Estimates for ideal, clean interfaces

Ag(100)/In2O3(110) interface by ML-predicted r2SCAN+rVV10 (remark: this method failed a lab check: work of separation) → interfacial work of separation 1.3 J/m²
LiCl(100)/Sr2NBr(10-11) interface by ML-predicted r2SCAN+rVV10 → interfacial work of separation 0.4 J/m²